Estimates, from a fitted model

For each compound: ML-estimated room-temperature thermal conductivity [W/(m K)]; ML-estimated enthalpy of formation ΔH_f [eV/atom]; ML-estimated shear modulus [GPa]; ML-estimated Debye temperature [K]
BaLiYSi2O7, 1.83 -3.35 46.1 467
Ag3ZrCs2I3Cl6, 0.234 -1.41 7.4 126
MgSr2S3, 3.15 -2.20 35.3 343
Ta4Cu5O15, 3.50 -2.12 54 360
O6RbTi2Y, 2.37 -3.32 82 521
PtAu2, 186 0.02 43.6 202
Fe0.15Sb0.85 [R-3m, no. 166], 1.46 -0.03 36.5 242
CrN2, 56 -0.38 255 1003
Li3NbS3.77Te0.23 [P-43m, no. 215], 2.49 -1.28 8.5 231
Nb0.19Re0.81O2, 7.5 -1.86 111 497
KNaI2, 1.21 -1.59 7.0 142
Sn13Fe2Te3Se9S4, 0.496 -0.42 18.2 190
Hf3P4Co3, 6.2 -1.09 111 418
Ag0.3I0.7SbS2, 0.64 -0.22 11.1 165
Yb2Gd2Er2Si6O21, 3.83 -3.53 65 474
Mg2HfGe2, 11.1 -0.47 46.7 317
GaZn2SbTe5 [Pnma, no. 62], 1.13 -0.39 17.2 191
Si3Co0.4Ni0.6P4, 7.1 -0.36 60 560
Ni2Be3Li3SbSe9, 1.41 -0.77 20.6 254
Yb6KOCl12 [R-3, no. 148], 0.86 -2.68 16.3 204
Zn0.67Fe0.33Se, 2.96 -0.67 24.0 249
YSb2Cd2, 2.12 -0.54 24.9 209
MgSnP2 [I-42d], 8.0 -0.42 28.3 345
Mg3Tl9Sb2Te9As3, 0.396 -0.37 12.9 133